a (101)-oriented ZnLaO2 surface in P4/mmm was studied in ML-r²SCAN+rVV10, where its surface energy equals 0.8 J/m^2.